Rough figures, taken from calculations and perturbed at random

monoclinic HfO2, strontium in place of one hafnium atom beside niobium substituting for hafnium | approximate HSE06 | binding energy (positive if they attract) (Fermi level at mid-gap) 0.62 eV
4H-SiC in P63mc, single Si atom replacing C adjacent to B substituting for C | approximate HSE06 | ε(0/-1) referenced to the valence band edge 1.48 eV